Surrogate-model predictions for materials that may not exist (not simulated directly):

Calculations on the InLa₆Sb (101) surface [P4/mmm, #123] with ML-DFT-r2SCAN yield a vacuum work function of 2.81 eV.